ML-r2SCAN+rVV10 gives the H-phase Ti2AlN(0001)/hexagonal WC(10-11) interface, lattice match 2 (remark: this method failed a lab check) an ideal work of separation of 5.15 J/m^2.
ML-r2SCAN predicts that hexagonal B16HTi8 (space group P-6m2) has an estimated bandgap of 0.00 eV.
ML-r2SCAN predicts that ScAg4 on Ga2AsP(001) has a specific interfacial energy of 0.27 J/m^2.
ML-r2SCAN+rVV10 gives orthorhombic Rb2S4Zr (space group Pbca) a m_h* of 2.68 m₀.